Neural-network predictions for materials that may not exist (not first-principles results):

ML-r²SCAN run on SrCa3Cu7 (Fmmm) finished: hydrostatic bulk modulus = 50 GPa
ML-r²SCAN run on Y6Pt2Au (Immm) finished: resistivity times mean free path = 34.8 ×10⁻¹⁶ Ω m²